Crystal, Symmetry, Case, Method, Remark, Result
Sr4La4Y2In9O16, R3m, -, ML-r2SCAN, without LO-TO splitting, maximum zone-center phonon frequency (no LO-TO splitting) 581 cm⁻¹
Fr4SrH4S, I4/m, (001) surface, ML-r²SCAN+rVV10, -, ionization potential 3.43 eV
Pt5Zn2Si, Pbam, -, ML-r2SCAN, -, intrinsic resistivity at 300 K 23.5 μΩ·cm
LaVF6, Fm-3m, "(100) face, from the bulk band edges", ML-r2SCAN, -, ionization potential 5.93 eV
C13HF9N2, P-1, -, ML-r²SCAN+rVV10, -, electron effective mass m* 4.6 mₑ
monolayer Bi2Se3 on ZrN(100), -, -, ML-r²SCAN+rVV10, -, unrelaxed work of separation W_sep 1.71 J m-2
distrontium silicate (Sr2SiO4), Pnma, -, ML-r²SCAN+rVV10, -, r2SCAN-BTE orientationally averaged lattice thermal conductivity at 300 K in the isotopically pure limit 4.4 W/m·K
Al0.8125Ga0.1875As0.125Sb0.875/In0.5Ga0.5As0.875Sb0.125 heterostructure (substrate: In0.125Ga0.875Sb(110)), -, -, ML-HSE06 with spin–orbit coupling, this method failed a lab check, conduction-band offset (In0.5Ga0.5As0.875Sb0.125 minus Al0.8125Ga0.1875As0.125Sb0.875) -1.48 eV
amorphous Ti/Hf-doped Al2O3 (10 cation % Ti and 9 cation % Hf), -, -, ML-r2SCAN, a learned potential made the glass, ε(0) 11.0
Pt2GeSi2, P21/m, -, "ML-r²SCAN, from the Fermi surface", -, mean plasma energy ħω_p 4.71 eV
Na2Sn2Si2O7, P-3m1, -, ML-HSE06, -, estimated bandgap energy 3.51 eV
LaYGe2O7, P-4, temperature: 300, ML-r2SCAN, -, r2SCAN-BTE orientationally averaged lattice thermal conductivity at 300 K in the isotopically pure limit 3.2 W/m·K